# Learned estimates of DFT results

GaMo3N5 in P1 by ML-r²SCAN → elastic constant C33 436 GPa
MgTiO3 in R3c, at T = 300 K by ML-r²SCAN → isochoric heat capacity Cv 3.01 MJ/(m³ K)